A fitted model's guesses for known or invented materials (not calculations)

Formula & Symmetry & Case & Theory & 90% thermal conductivity accumulation frequency [cm^-1] \\
\hline
Dy2SiO5 & C2/c & at 300 K & ML-r²SCAN & 152 \\
BaMg2O3 & P4/mnc & at 300 K & ML-r2SCAN+rVV10 & 430 \\
ordered Cs0.5K0.5RbNaSb & P-3m1, #164 & at a temperature of 300 K & ML-r2SCAN+rVV10 & 79 \\
Sr2AsAlS5 & Cmc21, #36 & at a temperature of 300 K & ML-r²SCAN & 185 \\
Zn2AlCr3Te8 & R-3m & at 300 K & ML-r²SCAN & 80 \\
MnBr4 & P21/c, #14 & at a temperature of 300 K & ML-r2SCAN+U+rVV10 & 71 \\
Sr2NiTeO6 & Pmn21, #31 & at a temperature of 300 K & ML-r2SCAN+U & 253 \\
ordered Fr2K0.5Rb0.5Sb0.5As0.5 & Cc, #9 & at a temperature of 300 K & ML-r²SCAN & 69 \\